Estimated by a model fitted to DFT

With estimated DFT-HSE06, we obtain for an As-for-Hf substitution paired with a vanadium interstitial in monoclinic HfO2 (P2_1/c) (remark: shallow levels aren't counted) a (+/0) defect level above the top of the valence band of 3.41 eV.